| crystal | space group | method | remark | result |
|---|---|---|---|---|
| V2IrAlO8 | C2/m | ML-r2SCAN+U | - | bulk modulus B_0 129 GPa |
| 1L PtSe2 supported on CoSi2(111) | - | ML-r2SCAN+rVV10 with HSE06 band edges | this method failed a lab check | Schottky barrier to the conduction band 0.89 eV |